Surrogate-model predictions

Crystal; Space group; Case; Method; Result
diamond-cubic germanium; Fd-3m; copper-carbon pair (Cu_i–C_Ge); estimated hybrid DFT (HSE06); binding energy Eb for Fermi energy at the valence band edge (positive if bound) 0.03 eV
rutile germanium dioxide; -; lithium-iron pair (Li_i–Fe_Ge); ML-predicted hybrid DFT (HSE06); binding energy Eb for neutral pair from neutral constituents (positive if bound) 2.99 eV
zinc-blende SiGe; -; potassium-oxygen pair (K_i–O_Ge), atomically ordered alloy; surrogate hybrid DFT (HSE06); binding energy Eb for (O_Ge–K_i)⁺ from O_Ge⁰ + K_i⁺ (positive if bound) 0.91 eV
wurtzite BeO; P63mc; Mg on Be's site next to interstitial Fe; estimated hybrid DFT (HSE06); binding energy Eb for (Mg_Be–Fe_i)²⁻ from Mg_Be⁰ + Fe_i²⁻ (positive if bound) 1.18 eV
m-hafnium oxide; -; titanium-boron pair (Ti_Hf–B_Hf); ML-predicted hybrid DFT (HSE06); binding energy Eb for (B_Hf–Ti_Hf)⁴⁻ from B_Hf²⁻ + Ti_Hf²⁻ (positive if bound) -0.3 eV
cuprous oxide; Pn-3m; hydrogen-sodium pair (H_i–Na_Cu); ML-estimated hybrid DFT (HSE06); binding energy Eb for neutral pair from neutral constituents (positive if bound) 0.19 eV
α-quartz SiO2; P3221; As on Si's site next to B on Si's site; ML-hybrid DFT (HSE06); binding energy Eb for neutral pair from neutral constituents (positive if bound) 3.99 eV
cubic zinc sulfide; -; manganese-beryllium pair (Mn_i–Be_i); ML-estimated hybrid DFT (HSE06); binding energy Eb for (Be_i–Mn_i)⁻ from Be_i⁰ + Mn_i⁻ (positive if bound) 0.61 eV